Compound	Functional	Hole barrier from SiC into Ca₂Pt₃O₈ [eV]
SiC(100) (F-43m) grown on Ca₂Pt₃O₈(0001)	ML-r2SCAN+rVV10 with HSE06 band edges	0.60